Estimates for ideal, clean interfaces

Q: What does estimated r2SCAN+rVV10 give for R-3m BaNiF6(11-20) grown on I-42d CuGaS2(101)?
A: The work of separation (WoS) is 0.6 J m⁻².

Task: estimate the estimated r2SCAN+rVV10 result for Pm-3n Mo3Ga(100) on Fm-3m Au(111).
Answer: work of separation (WoS) 3.08 J m⁻²

Task: estimate the estimated r2SCAN+rVV10 result for Im-3m K(111) grown on P6_3/mmc LiNbO2(0001) (remark: this method failed a lab check: work of separation).
Answer: work of separation (WoS) 0.38 J m⁻²

Task: estimate the estimated r2SCAN+rVV10 result for P4/nmm ZrS(001) grown on Fm-3m HfB12(100).
Answer: work of separation (WoS) 2.22 J m⁻²

Task: estimate the estimated r2SCAN+rVV10 result for Fm-3m Co(111) grown on Pm-3m FeNi3(110).
Answer: work of separation (WoS) 4.25 J m⁻²

Q: What does estimated r2SCAN+rVV10 give for I4/mmm Mn2Au(001) on Pnma YCrO3(100) (remark: this method failed a lab check: work of separation)?
A: The work of separation (WoS) is 2.07 J m⁻².

Task: estimate the estimated r2SCAN+rVV10 result for F-43m CuCl(110) grown on P-4m2 Ga2AsP(112) [zincblende (110)].
Answer: work of separation (WoS) 1.06 J m⁻²

Task: estimate the estimated r2SCAN+rVV10 result for Pm-3m YMg(110) grown on Pa-3 SrN2O6(110) (remark: this method failed a lab check: work of separation).
Answer: work of separation (WoS) 3.32 J m⁻²

Q: What does estimated r2SCAN+rVV10 give for Pm-3m YPt3(110) grown on Pm-3m YMg(100)?
A: The work of separation (WoS) is 4.41 J m⁻².

Task: estimate the estimated r2SCAN+rVV10 result for Fm-3m Ag(111) on Cmcm NiB(010).
Answer: work of separation (WoS) 2.24 J m⁻²

Task: estimate the estimated r2SCAN+rVV10 result for I4/mcm Cr5B3(112) grown on Pmn2_1 Cu2MgSiS4(010) (remark: this method failed a lab check: work of separation).
Answer: work of separation (WoS) 2.3 J m⁻²

Task: estimate the estimated r2SCAN+rVV10 result for the CuAu(101)/molybdenum disilicide-structured MoSi2(001) interface (remark: this method has passed no lab check, and failed one on pairs that react).
Answer: interfacial cleavage energy 2.8 J m⁻²

Q: What does estimated r2SCAN+rVV10 give for R-3m PtTe(0001) grown on P6_3/m Sr3GaN3(0001) (remark: this method failed a lab check: work of separation)?
A: The work of separation (WoS) is 0.68 J m⁻².

Task: estimate the estimated r2SCAN+rVV10 result for the Pb(001)/rutile-structured MgF2(110) interface (remark: this method failed a lab check: a work of adhesion's change between two substrates).
Answer: interfacial cleavage energy 0.32 J m⁻²

Q: What does estimated r2SCAN+rVV10 give for I4/mmm Ba2ZnN2(101) grown on R-3m RbYS2(11-20)?
A: The work of separation (WoS) is 1.08 J m⁻².

Task: estimate the estimated r2SCAN+rVV10 result for Fm-3m LaMg3(100) grown on Pm-3m ScRh3(110).
Answer: work of separation (WoS) 3.87 J m⁻²

Task: estimate the estimated r2SCAN+rVV10 result for I4/mmm In(001) on Pm-3n V3Ge(100).
Answer: work of separation (WoS) 2.41 J m⁻²

Q: What does estimated r2SCAN+rVV10 give for the Pb(001)/anti-CdI2-structured Ta2C(01−12) interface (remark: this method has passed no lab check, and failed one on pairs that react)?
A: The interfacial cleavage energy is 2.2 J m⁻².

Task: estimate the estimated r2SCAN+rVV10 result for P-3m1 TiTe2(0001) grown on P4/nmm CuMnAs(001).
Answer: work of separation (WoS) 1.31 J m⁻²

Task: estimate the estimated r2SCAN+rVV10 result for Pm-3m RuAl(100) grown on P6/mmm TaB2(10-12).
Answer: work of separation (WoS) 5.07 J m⁻²

Q: What does estimated r2SCAN+rVV10 give for P4mm BaTiO3(100) grown on R-3m NaInSe2(10-11)?
A: The work of separation (WoS) is 0.76 J m⁻².

Q: What does estimated r2SCAN+rVV10 give for Pm-3m NiAl(110) grown on I4/mcm KInTe2(110) (remark: this method failed a lab check: work of separation)?
A: The work of separation (WoS) is 0.94 J m⁻².

Q: What does estimated r2SCAN+rVV10 give for P-62m Pd2Ge(10-10) on I4/mmm VNi3(001)?
A: The work of separation (WoS) is 4.17 J m⁻².

Q: What does estimated r2SCAN+rVV10 give for P6_3mc BeO(0001)A grown on Ibam SiS2(100)?
A: The work of separation (WoS) is 0.19 J m⁻².

Q: What does estimated r2SCAN+rVV10 give for P63/mmc Cr2AlC(0001) on Pnnm RuP2(001) (remark: this method failed a lab check: work of separation)?
A: The work of separation (WoS) is 4.6 J m⁻².

Q: What does estimated r2SCAN+rVV10 give for I4/m Ti5Se4(100) grown on Fd-3m HfW2(111)?
A: The work of separation (WoS) is 2.23 J m⁻².

Q: What does estimated r2SCAN+rVV10 give for I4/mmm TiGa3(001) grown on Pm-3m SrTiO3(110) (remark: this method failed a lab check: work of separation)?
A: The work of separation (WoS) is 1.63 J m⁻².

Task: estimate the estimated r2SCAN+rVV10 result for R-3m RbPrSe2(0001) on R-3m KLaS2(0001).
Answer: work of separation (WoS) 1.16 J m⁻²

Task: estimate the estimated r2SCAN+rVV10 result for Fm-3m Al(110) on Pm-3m Pd3Sn(100).
Answer: work of separation (WoS) 3.83 J m⁻²

Task: estimate the estimated r2SCAN+rVV10 result for P-3m1 TiSe2(0001) grown on R-3m KDyS2(10-14) (remark: this method failed a lab check: work of separation).
Answer: work of separation (WoS) 0.32 J m⁻²

Q: What does estimated r2SCAN+rVV10 give for Fm-3m BaS(100) grown on Fm-3m RbF(100)?
A: The work of separation (WoS) is 0.32 J m⁻².

Task: estimate the estimated r2SCAN+rVV10 result for Pnma Cr3C2(001) grown on I4/mmm Pa(110).
Answer: work of separation (WoS) 4.49 J m⁻²